Q: What does ML-DD-RSH-CAM give for Ga_Al in K3Al2As3 (space group P21/m) (remark: further charges may be stable)?
A: The E(-1/0) - E_VBM is 2.09 eV.

Task: estimate the ML-r²SCAN with HSE06 band edges result for V_P in Ca3Si8P14 (space group P21/c) (remark: further charges may be stable).
Answer: E(-1/0) - E_VBM 1.20 eV

Task: estimate the ML-DD-RSH-CAM result for P vacancy in Ba3ZnP2O9 (space group P-3m1) (remark: further charges may be stable).
Answer: E(-1/0) - E_VBM 2.69 eV

Q: What does ML-DD-RSH-CAM give for S_As in MgAs2 (space group I4122) (remark: further charges may be stable)?
A: The E(-1/0) - E_VBM is 1.46 eV.